Read every value below as a machine-learned estimate of what the stated method would give, not as a calculation or measurement. Some random noise has been added.

The short answer is that the ML-estimated r2SCAN work of separation after relaxation for the interface between Pd(001) and tungsten carbide-type MoC(10-10) containing Cl at a coverage of 1 ML (remark: not checked against measurements) is about 1.3 J/m².
The ML-estimated r2SCAN number for the film-substrate work of separation (including relaxation, with the impurity remaining on the surface where it is more stable) of Cr(110) bonded to FeB-type TiB(101) with Cl impurities at 5.8e14 cm⁻² in between (remark: not checked against measurements) is 0.50 J/m2.
In the case of an interface holding an amount of C equivalent to 0.22 ML between Pd(111) and Zr-ended ZrB2(0001) (aluminium diboride structure) (remark: this method has passed no lab check, and failed one on pairs that react), the relaxed separation energy per unit area from ML-estimated r2SCAN+rVV10 is 5.13 J/m².
The ML-estimated r2SCAN functional places the relaxed separation work for Ru-ended RuSi(111) (caesium chloride structure) covered first with 4.6e14 atoms/cm² of O and then with Ir(111) (remark: not checked against measurements) at 2.30 J/m2.
Estimated relaxed film-substrate work of separation for the Pd(001)/corundum-type Al2O3(11-20) interface after the addition of 0.78 ML of S (remark: this method failed a lab check: a work of adhesion's change between two substrates) (ML-estimated r2SCAN+rVV10): 0.3 J/m².
Our ML-estimated r2SCAN+rVV10 estimate of the film-substrate work of separation (including relaxation, with the impurity remaining on the surface where it is more stable) for B-type pentoxide-type Nb2O5(111) covered first with 8.9e14 S atoms per square centimetre and then with Au(111) (remark: this method failed a lab check: a work of adhesion's change between two substrates) is about 0.34 J/m².
Within the ML-estimated r2SCAN+rVV10 approximation, the interfacial work of separation for Au(111) deposited over 3.5e14 B atoms per square centimetre on MoB(112) (α-MoB structure) (remark: this method has passed no lab check, and failed one on pairs that react) takes the value 2.67 J/m2.
According to ML-estimated r2SCAN+rVV10, the work of separation for Rh(001) on Al2O3(0001) (corundum structure) with 2.0 H atoms per square nanometre trapped beneath the film (remark: this method failed a lab check: a work of adhesion's change between two substrates) equals about 1.45 J/m².
For the Tl(0001)/Pd2Si(0001) (Fe2P structure) stack with 1.15 ML of F between the layers (remark: not checked against measurements), we find the ML-estimated r2SCAN relaxed work of separation (cost per unit area of detaching the film, with the impurity on the more favourable face) to be 0.53 J/m².
ML-estimated r2SCAN puts the relaxed film-substrate work of separation for a film of NiAl(110) on WSi-ended W5Si3(110) (W5Si3 structure) with Cr at a coverage of 0.17 ML at the interface (remark: not checked against measurements) at 2.7 J/m2.
The ML-estimated r2SCAN+rVV10 work of separation for Ir(111)/rutile-type RuO2(110) with an amount of F equivalent to 1/2 ML between film and substrate (remark: this method has passed no lab check, and failed one on pairs that react) is 1.4 J/m².
